(0001)-oriented TiGe2N4 surface [P-3m1, no. 164] / ML-r²SCAN+rVV10 / ionization potential: 6.55 eV
melt-quenched amorphous Ge7As21S72 / ML-r²SCAN+D3 (remark: a learned potential made the glass) / energy of formation: -0.07 eV/atom
CoS4O12 [P1] / ML-HSE06 / predicted band gap: 4.57 eV
Mg2GaPH4 [I-4, no. 82] / ML-r2SCAN (remark: without LO-TO splitting) / highest-frequency Γ mode without LO–TO splitting: 1542 cm-1
Li3Pb2NpS6 [C2/m, no. 12], vacancy on the neptunium sublattice, at the chemical potential limit most favorable to the defect / ML-r²SCAN with HSE06 band edges (remark: further charges may be stable) / defect formation enthalpy with the Fermi energy at midgap: 2.06 eV
melt-quenched amorphous Ge45As23Se32 / ML-r2SCAN (remark: a learned potential made the glass) / static dielectric constant: 19.4
PdSn–ZnO(10-10) interface / ML-r2SCAN / energy per unit interface area: 1.25 J m⁻²
SrZr4(AsO4)6 [R-3, no. 148], tungsten substituting for zirconium / ML-HSE06 (remark: further charges may be stable) / charge-state transition level (0/-1) referenced to the VBM: 4.80 eV
melt-quenched amorphous (B2O3)0.38(Y2O3)0.32(La2O3)0.3 / ML-r2SCAN (remark: a learned potential made the glass) / static dielectric constant: 15.9
Hf2Mn3Fe3Cl12F12 [Aea2, no. 41] / ML-r²SCAN+U (remark: without LO-TO splitting) / highest-frequency Γ mode without LO–TO splitting: 597 cm-1
Si2AsRuSe5 [Pc], (210) surface, from the bulk band edges / ML-HSE06 / ionization potential: 5.81 eV
Pa3UO8 [P2/m], (001) surface / ML-r2SCAN / specific surface energy: 1.11 J m⁻²